Machine-learning estimates, not calculations

{"formula": "monoclinic TaSe3(10-1) covered by fcc Rh(111)", "xc": "ML-r²SCAN+rVV10", "interface separation energy [J/m2]": 1.15}
{"formula": "tetragonal Ti5Se4(100) covered by trigonal Ni2In3(10-10)", "xc": "ML-r²SCAN+rVV10", "interface separation energy [J/m2]": 1}